Task: estimate the ML-r2SCAN result for C15H14CoN2O4 (#2).
Answer: sub-gap reflectivity R 0.081

Task: estimate the ML-PBEsol+U result for BaCaBr4 (Cmc21).
Answer: sub-gap reflectivity R 0.084

Q: What does ML-r2SCAN and PBEsol+U give for Cr4ZrSe8 (F-43m)?
A: The sub-gap reflectivity R is 0.331.

Q: What does ML-HSE06 give for Rb4Ce4SeS7 (#166)?
A: The sub-gap reflectivity R is 0.120.

Q: What does ML-r2SCAN and HSE06 give for Ba2Mn2O4Se (R3)?
A: The sub-gap reflectivity R is 0.132.

Task: estimate the ML-HSE06 result for Mg2ScTaN4 (P2/m).
Answer: sub-gap reflectivity R 0.205

Q: What does ML-r2SCAN and r2SCAN+rVV10 give for ZrO3 (P21/m)?
A: The sub-gap reflectivity R is 0.116.

Task: estimate the ML-r2SCAN result for the strontium bismuth titanium oxide SrBi2TiO6 (#146).
Answer: sub-gap reflectivity R 0.160

Task: estimate the ML-HSE06 result for Sn3Ge2Se6S4 (#25).
Answer: sub-gap reflectivity R 0.186

Task: estimate the ML-HSE06 result for the lithium silver tin chloride LiAgSn2Cl6 (#5).
Answer: sub-gap reflectivity R 0.105

Q: What does ML-HSE06 give for the magnesium selenide MgSe (#225)?
A: The sub-gap reflectivity R is 0.171.

Task: estimate the ML-HSE06 result for La2NiO3Br2 (Cccm).
Answer: sub-gap reflectivity R 0.116

Q: What does ML-HSE06 give for CsB4O6 (#148)?
A: The sub-gap reflectivity R is 0.0459.

Task: estimate the ML-r2SCAN and r2SCAN+rVV10 result for Ra2OTe (P4/nmm).
Answer: sub-gap reflectivity R 0.141

Task: estimate the ML-HSE06 result for Na2Ni(SeO4)2·2H2O (#2).
Answer: sub-gap reflectivity R 0.0583

Task: estimate the ML-r2SCAN+U result for the sodium copper oxide Na2CuO2 (#71).
Answer: sub-gap reflectivity R 0.098

Task: estimate the ML-r2SCAN and HSE06 result for PdSnTeO6 (#163).
Answer: sub-gap reflectivity R 0.125

Q: What does ML-r2SCAN and HSE06 give for CuZrO3 (Pnma)?
A: The sub-gap reflectivity R is 0.140.

Task: estimate the ML-HSE06 result for AlTa3O9 (I4/mmm).
Answer: sub-gap reflectivity R 0.111

Task: estimate the ML-r2SCAN result for CsRbCdSn intermetallic (#11).
Answer: sub-gap reflectivity R 0.242

Task: estimate the ML-HSE06 result for MgAl2Ge12O24 (#12).
Answer: sub-gap reflectivity R 0.084

Q: What does ML-r2SCAN+U and HSE06 give for K3V(PO4)2 (#164)?
A: The sub-gap reflectivity R is 0.0625.

Q: What does ML-HSE06 give for SrCaO2 (P3121)?
A: The sub-gap reflectivity R is 0.075.

Task: estimate the ML-HSE06 result for Mg2HfGe5Se12 (#149).
Answer: sub-gap reflectivity R 0.209

Task: estimate the ML-r2SCAN result for KBa5ZrVO10 (P-1).
Answer: sub-gap reflectivity R 0.107

Q: What does ML-r2SCAN give for GeNbBiO6 (#2)?
A: The sub-gap reflectivity R is 0.150.

Q: What does ML-HSE06 give for NaNbSeS (#186)?
A: The sub-gap reflectivity R is 0.285.

Task: estimate the ML-HSE06 result for Sc2SiSe5 (#194).
Answer: sub-gap reflectivity R 0.188

Task: estimate the ML-HSE06 result for RaGe4O9 (#33).
Answer: sub-gap reflectivity R 0.077

Task: estimate the ML-HSE06 result for SiCrSbO6 (#2).
Answer: sub-gap reflectivity R 0.113

Task: estimate the ML-r2SCAN and HSE06 result for RbNpO2(CO3) (#31).
Answer: sub-gap reflectivity R 0.0586

Task: estimate the ML-r2SCAN result for BaTa2F12 (Cmcm).
Answer: sub-gap reflectivity R 0.0390